1. Ba₆Ti₄Mo₃P₃S₁₅O₁₂ in Amm2, No. 38: ML-r2SCAN+U largest sphere-integrated spin magnetic moment 1.18 μB